Machine-learning estimates, not calculations

- Pt2Te3 (0001) [R-3m]/NiGe (101) [Pnma]: ML-r²SCAN+rVV10 work of interfacial separation 1.28 J/m²
- PbCl2 (100) [Pnma]/GeO2 (100) [P42/mnm]: ML-r²SCAN+rVV10 work of interfacial separation 0.48 J/m²
- Ir (111) [Fm-3m]/ScS (100) [Fm-3m]: ML-r²SCAN+rVV10 work of interfacial separation 2.94 J/m²
- Sc(0001) on ZrO2(111) (baddeleyite structure): ML-r²SCAN+rVV10 (remark: this method failed a lab check: a work of adhesion's change between two substrates) work of separation (WoS) 2.22 J/m²
- TiAl (110) [P4/mmm]/CuSe2 (010) [Pnnm]: ML-r²SCAN+rVV10 work of interfacial separation 2.61 J/m²
- FeAl6 (111) [Cmcm]/Zn (0001) [P63/mmc]: ML-r²SCAN+rVV10 work of interfacial separation 1.53 J/m²
- P63/mcm Zr5Al3C(10-10) on Pm-3m YZn(110): ML-r²SCAN+rVV10 work of interfacial separation 2.55 J/m²
- CoGa3 (111) [P42/mnm]/Cu3Au (111) [Pm-3m]: ML-r²SCAN+rVV10 work of interfacial separation 2.37 J/m²
- SrTa2O6 (001) [Pnma]/YScO3 (100) [Pnma]: ML-r²SCAN+rVV10 work of interfacial separation 1.73 J/m²
- BaTe3 (101) [P-421m]/Mg2Sn (111) [Fm-3m]: ML-r²SCAN+rVV10 work of interfacial separation 0.75 J/m²
- HfPdSn (110) [F-43m]/BeF2 (01-11) [P3121]: ML-r²SCAN+rVV10 work of interfacial separation 1.28 J/m²
- AuZn (110) [Pm-3m]/NbSb2 (20-1) [C2/m]: ML-r²SCAN+rVV10 work of interfacial separation 1.37 J/m²
- Ga2O3 (01-12) [R-3c]/YAlO3 (100) [Pnma]: ML-r²SCAN+rVV10 work of interfacial separation 1.49 J/m²
- Ce (001) deposited on NiSi2 (110) (fluorite structure): ML-r²SCAN+rVV10 (remark: this method has passed no lab check, and failed one on pairs that react) work of separation (WoS) 3.32 J/m²
- P4/mmm NbRu(101) on Ibam V6Si5(011): ML-r²SCAN+rVV10 work of interfacial separation 4.12 J/m²
- P63/m Nb3S4(11-20) on Fm-3m HfC(100): ML-r²SCAN+rVV10 work of interfacial separation 1.24 J/m²
- Ta (100) [Im-3m]/CuPN2 (101) [I-42d]: ML-r²SCAN+rVV10 (remark: this method failed a lab check: work of separation) work of interfacial separation 3.95 J/m²
- SrMg (100) [Pm-3m]/MoO2 (010) [P21/c]: ML-r²SCAN+rVV10 work of interfacial separation 2.37 J/m²
- NiAl (110) deposited on MgTiO3 (10−14) (ilmenite structure): ML-r²SCAN+rVV10 (remark: this method failed a lab check: a work of adhesion's change between two substrates) work of separation (WoS) 1.19 J/m²
- Cu3Au (111) [Pm-3m]/HfB2 (0001) [P6/mmm]: ML-r²SCAN+rVV10 work of interfacial separation 4.33 J/m²
- Sb (0001) [R-3m]/Bi2Te2S (0001) [R-3m]: ML-r²SCAN+rVV10 (remark: this method failed a lab check: work of separation) work of interfacial separation 0.39 J/m²
- TaO2 (100) [P42/mnm]/TiTe2 (0001) [P-3m1]: ML-r²SCAN+rVV10 work of interfacial separation 0.29 J/m²
- Pm-3m PrB6(111) on I-42d SiO2(110): ML-r²SCAN+rVV10 (remark: this method failed a lab check: work of separation) work of interfacial separation 1.42 J/m²
- CsAgO (110) [I4/m]/MoTe2 (0001) [P63/mmc]: ML-r²SCAN+rVV10 work of interfacial separation 0.33 J/m²